Estimates from a network trained on simulations (not first-principles results)

Compound & Space group & Method & Static k value \\
\hline
Cd$_{4}$Te$_{6}$O$_{13}$Cl$_{6}$ & P$\bar{1}$ & ML-r2SCAN & 17.7 \\
CH$_{8}$N$_{3}$O$_{4}$PS & C2/c & ML-r2SCAN & 4.83 \\